# Predictions of a model fitted to DFT for possibly hypothetical materials

Crystal & Symmetry & Theory & WF [eV] \\
\hline
NiPdSe2 (-212) surface & No. 2 & ML-DFT-r2SCAN & 5.35 \\